Estimates for ideal, clean interfaces

{"compound": "Cs₂SnCl₆(100) grown on SbI₃(101̄1)", "method": "surrogate r2SCAN+rVV10", "work per unit area to separate the interface into two free surfaces [J m⁻²]": 0.19}
{"compound": "Ge(100) grown on SnO(001)", "method": "surrogate r2SCAN+rVV10", "work per unit area to separate the interface into two free surfaces [J m⁻²]": 0.66}